The numbers that follow are not calculations or measurements: all are machine-learned estimates of what the specified method would give. Some random noise has been added.

Result for TiN(001) on W5Si3-type Mo5Si3(101) with a sheet density of 2.9e14 Zr atoms per cm² between them (remark: this method has passed no lab check, and failed one on pairs that react), estimated r2SCAN+rVV10 level, work of separation (relaxed separated slabs minus the joined interface, per unit area, with the impurity on its preferred side): 2.1 J/m².
Estimated HSE06 puts the pair binding energy for the nearest-neighbour configuration of Cu substituting for Si and Nb occupying one Si site in SiGe (remark: all defects neutral) at 1.5 eV.
At the estimated r2SCAN level, the bulk-to-interface segregation energy for the Ru/Ge(001) heterointerface hosting an extra W atom between lattice sites (remark: an idealized interface) is about -3.4 eV.
We report the estimated r2SCAN segregation energy per atom (most stable interface position minus a position inside the semiconductor) for a single Zn atom replacing Ge at the plane of contact between VSi2 and Ge(001) (remark: an idealized interface) as about -0.5 eV.
If estimated r2SCAN is used for a substitutional Se atom at the Si(001) face beneath a layer of Pd (fcc) (remark: an idealized interface), the resulting segregation energy (energy change on moving the dopant from inside the semiconductor to its most stable interface site) is -2.2 eV.
When B-ended W2B(001) (CuAl2 structure) covered first with Cl impurities at 1.3e15 cm⁻² and then with W(110) (remark: not checked against measurements) is treated with estimated r2SCAN, the relaxed work of separation is 0.90 J/m2.
Here the binding energy (cost of moving the two defects far apart, all species neutral) for the nearest-neighbour pair of Ag at a site normally held by Y and one Au atom in an interstitial position in bixbyite Y2O3 is given by estimated HSE06 as 3.5 eV.
